Estimates, from a fitted model

Importantly, the ML-estimated modulus of compression of InTi4S8 (F-43m) is 59 GPa.